Output of a DFT surrogate for real and hypothetical materials (not simulated directly):

We ran ML-r2SCAN+U on Sr₃LaPoCrO₈ in Amm2 (T = 300 K) and found that its frequency at which the normalised accumulated lattice thermal conductivity reaches 90% is 250 cm⁻¹. When InAlSi₅O₁₃ in C2/c is calculated with ML-r2SCAN+rVV10, the estimated minimum direct energy gap is 4.7 eV.